{"compound": "Zr6AgTe", "space_group": "Cmcm, No. 63", "method": "ML-r2SCAN", "shear modulus [GPa]": 38.5}
{"compound": "KAu2F7(100)", "space_group": "C2/c, No. 15", "system": "from the bulk band edges", "method": "ML-HSE06", "ionization energy [eV]": 9.39}
{"compound": "interface of Cd0.5Mg0.5Te with Zn0.3125Cd0.6875Te, strained to CdTe (001)", "method": "ML-HSE06 with spin–orbit coupling", "remark": "this method failed a lab check", "conduction-band offset (Zn0.3125Cd0.6875Te minus Cd0.5Mg0.5Te) [eV]": -0.38}
{"compound": "Ir(001)–In2O3(110) (bixbyite structure) interface", "method": "ML-r²SCAN+rVV10 with HSE06 band edges", "Schottky barrier to the conduction band [eV]": -0.03}